Learned estimates of DFT results for known or invented materials

At the ML-r²SCAN level, Mg3IrO6 [P21/c] shows a shear modulus of 76 GPa. At the ML-r²SCAN level, Cs2Cu6S5 [I4/mmm] shows a shear modulus of 21.1 GPa. At the ML-r2SCAN+rVV10 level, La2Ga2As [R-3m] shows a shear modulus of 47.5 GPa. At the ML-r²SCAN level, Cs2HgO2 [R3m] shows a shear modulus of 6.6 GPa. At the ML-r²SCAN level, Ba3YSc6Al23Ni18 [P-3m1, trigonal] shows a shear modulus of 47.3 GPa. According to ML-r²SCAN, Na3CrN3 [Cmc21] has a shear modulus of 31.9 GPa. At the ML-r²SCAN level, Ca6Mn5Sm [Immm] shows a shear modulus of 18.0 GPa. At the ML-r²SCAN level, RaBaGeO4 [Pnma, orthorhombic] shows a shear modulus of 31.9 GPa.